1. HfSi2O6 in C2/c: ML-r2SCAN hole Frohlich coupling 5.2
2. Ca2GeSe4 in Pnma: ML-r²SCAN+rVV10 shifted to the HSE06 gap onset of direct absorption at 1 per μm 3.05 eV
3. Cs2Mn2CrO6 in C2: ML-r²SCAN+U distance to the next conduction band of its spin 0.16 eV
4. Na6Pu3U3Se4O8 in P2/m: ML-r²SCAN+rVV10 resistivity times mean free path along best axis 187 ×10⁻¹⁶ Ω m²